Surrogate-model predictions

Task: estimate the ML-r²SCAN+rVV10 result for a Ce(001)/Ti-terminated 312 MAX-type Ti3AlC2(0001) stack (remark: this method has passed no lab check, and failed one on pairs that react).
Answer: ideal work of separation (W_sep) 2.82 J/m2

Task: estimate the ML-r²SCAN+rVV10 result for Pd2Si(11-21) on top of TiRu(110).
Answer: separation work 3.93 J/m2